# Neural-network predictions for possibly hypothetical materials

InSb₀.₃₁₂₅P₀.₆₈₇₅–Al₀.₇₅In₀.₂₅Sb heterointerface, strained to InAs (001) / ML-HSE06 with spin–orbit coupling (remark: this method failed a lab check) / hole barrier from the first layer into the second -0.28 eV
Ga₀.₈₁₂₅Al₀.₁₈₇₅P–InSb₀.₀₆₂₅As₀.₉₃₇₅ heterointerface, strained to GaAs (110) / ML-HSE06 with spin–orbit coupling (remark: this method failed a lab check) / hole barrier from the first layer into the second -0.96 eV
Ge–In₀.₁₈₇₅Ga₀.₈₁₂₅As₀.₆₈₇₅Sb₀.₃₁₂₅ heterointerface, strained to GaAs (001) / ML-HSE06 with spin–orbit coupling (remark: this method failed a lab check) / hole barrier from the first layer into the second 0.04 eV
AlSb₀.₅As₀.₅–Al₀.₉₃₇₅In₀.₀₆₂₅As heterointerface, strained to GaAs (001) / ML-HSE06 with spin–orbit coupling (remark: this method failed a lab check) / hole barrier from the first layer into the second 0.74 eV